Surrogate-model predictions

compound & functional & remark & interface separation energy [J m⁻²] \\
\hline
cubic PbS(111) with a hexagonal Y5Ge3(0001) overlayer & ML-r²SCAN+rVV10 & this method failed a lab check: work of separation & 2.11 \\